Rough figures, taken from calculations and perturbed at random.

Approximate HSE06 binding energy (positive if they attract) (between neutral defects) for the Al_Si-N_C associate in 4H-SiC: 4.2 eV.
Modelling In0.4375Al0.25Ga0.3125P/Ge on GaAs(110) with approximate HSE06+SOC, one finds that the hole barrier from the first layer into the second is about -1.33 eV.
The entry for interfacial Na_i in Si₀.₅Ge₀.₅/Si(110) (2D concentration of 0.6×10¹⁴ atoms per cm²) (remark: the alloy is an ordered stand-in) records the approximate r²SCAN segregation energy (from the interior of Si) as -0.26 eV.
We consider the GaN/InAlN (In content 25%) heterojunction (substrate: ZnO(0001)) (remark: this method failed a lab check: barrier for holes), for which the approximate HSE06+SOC hole barrier from the first layer into the second is about 0.51 eV.
According to approximate r²SCAN, the vacancy formation energy for In migration by the vacancy mechanism in W (Im-3m, bcc, on W's site, paired with a vacancy of W) equals about 3.85 eV.
Here the lowest energy found relative to the nearest pair (charge 0, 5.67 Å apart) for the Cl_Se-N_Se associate in zincblende ZnSe (F-43m) is given by approximate r²SCAN as about 0.3 eV.
We report the approximate r²SCAN segregation energy (from the interior of Al0.25Ga0.75N) for Cu as an interstitial at the interface of Al0.25Ga0.75N on GaN(0001) (0.95×10¹⁴ per cm²) as -0.03 eV.
Question: For the Al₀.₂₅Ga₀.₇₅N/GaN(0001) heterojunction with an interfacial Te_N defect (2D concentration of 2.85×10¹⁴ atoms per cm²), what is the shift of the band offsets (Al0.25Ga0.75N less GaN) in approximate r²SCAN? Answer: 0.15 eV.
Approximate HSE06 | the Mg_Si-Ti_Si associate in beta-Si₃N₄ (remark: some electrons of Mg_Si–Ti_Si(-3) may be the host's own) | transition level above valence band (-2/-3) | about 5.2 eV
In the case of the Si_Al-V_O associate in θ-Al₂O₃, the binding energy (positive if they attract) (Si_Al(0) + v_O(0) → Si_Al–v_O(0)) from approximate r²SCAN is about 1.26 eV.
The approximate r²SCAN value of the segregation energy (from the interior of GaAs) for the Al₀.₂₅Ga₀.₇₅As/GaAs(001) heterojunction with an interfacial S_As defect (2D concentration of 0.78×10¹⁴ atoms per cm²) is about -0.2 eV.
Next is interstitial Fe diffusion in monoclinic ZrO₂ (P2₁/c, +3 charge state, unpaired electrons: 3) (remark: If the spin changes on the way, to 5 unpaired electrons, the barrier in r2SCAN could be as low as 2.87 eV; If the spin changes on the way, to 5 unpaired electrons, the barrier in HSE06 could be as low as 2.59 eV), where approximate HSE06 puts the migration barrier (along [1 0 1]) at about 2.9 eV.
The approximate HSE06 result for the top of the highest hop in which the guest moves of vacancy-assisted diffusion of substitutional Hf on La sites in hexagonal La₂O₃ (P-3m1, -2 charge state) is about 1.3 eV.
With the approximate r²SCAN functional, the segregation energy (from the interior of In0.5Ga0.5As) for substitutional Cd on the Ga or In site at the In₀.₅Ga₀.₅As/InP(001) heterointerface (2D concentration of 0.72×10¹⁴ atoms per cm²) works out to 0.06 eV.
We report the approximate r²SCAN energy relative to the main interface site (in place of Si, in the interior of Si) for tin occupying Ge or Si lattice sites at the interface of germanium on (111)-oriented silicon (2D concentration of 1.95×10¹⁴ atoms per cm²) as about -0.02 eV.
Within approximate HSE06, the transition level above valence band (+1/0) for the Se_Si-V_Si associate in diamond cubic Si comes to -0.13 eV.
